Neural-network predictions for materials that may not exist (not first-principles results).

compound  symmetry  method  remark  result
a-Si-Al-La-O-N (cation ratio Si:Al:La = 63:22:15, N/(N+O) = 0.65)  -  ML-r²SCAN with HSE06's shift  a learned potential made the glass; this method failed a lab check  estimated Tauc band gap 4.54 eV
CuIn15N8P8  #5  ML-r²SCAN+rVV10  -  shear modulus 36.2 GPa
SrY2Te4  C2/m  ML-r²SCAN  -  shear modulus 18.2 GPa
SrCaAl4N12  P212121  ML-r²SCAN  -  optical dielectric constant calculated with r2SCAN 3.94